| Compound | Space group | Case | Theory | Remark | Result |
|---|---|---|---|---|---|
| P4/mmm PdHg(110) on P-3m1 Sm2O2Se(01-11) | - | - | ML-r2SCAN+rVV10 with HSE06 band edges | this method failed a lab check; 4f levels left out | electron barrier height 1.54 eV |
| Ni$_3$IrSi$_4$ | P2$_1$/m | (012) face | ML-RPBE | - | RPBE-calculated hydrogen adsorption energy ΔE_H* -0.56 eV |
| Mg$_2$SiO$_4$ (100)–Cu (001) interface | - | - | ML-r2SCAN+rVV10 with HSE06 band edges | - | electron barrier height 3.30 eV |
| BiOCl (001)–Tl (0001) interface | - | - | ML-r2SCAN+rVV10 | this method failed a lab check | ideal work of separation (W$_{sep}$) 0.32 J m-2 |
| Zn$_7$C$_8$BiAs$_4$P$_{12}$ | P1 | - | ML-r2SCANh | - | formation energy from the elements -0.06 eV atom⁻¹ |
| MnFeNbO$_6$ | P4$_2$nm | - | ML-r2SCAN+U | - | effective mass of a hole (m*$_h$) 1.97 mₑ |
| BaSnSbAs | Cc | - | ML-HSE06+D3 | - | formation energy from the elements -0.66 eV atom⁻¹ |
| LaIr2 on AlGaAs2(001) | - | - | ML-r2SCAN with HSE06 band edges | this method failed a lab check | electron barrier height 0.67 eV |